Estimated by a model fitted to DFT

monoclinic HfO2 [P21/c], Nb on Hf's site next to W on Hf's site by ML-estimated HSE06 (remark: shallow levels aren't counted) -> acceptor level (0/1-) above Ev 4.49 eV